# Values estimated by a neural network for possibly hypothetical materials (not simulated directly)

Formula & Symmetry & System & Functional & Formation energy [eV] \\
\hline
Ba3Pd4Ag2 & C2/m & neutral Ba vacancy, Ba-rich & ML-DFT-r2SCAN & 2.95 \\
ZrThC$_{2}$ & R$\bar{3}$m & neutral C monovacancy, at the C-rich extreme & ML-DFT-r2SCAN & 0.20 \\
Au$_{2}$Ru$_{3}$Ni$_{3}$AlSc$_{3}$ & F$\bar{4}$3m & neutral Ru monovacancy, at the Ru-rich extreme & ML-DFT-r2SCAN & 0.36 \\
BiTbO$_{2}$Cl$_{2}$ & P4mm & neutral O monovacancy, at the O-rich extreme & ML-DFT-r2SCAN & 4.87 \\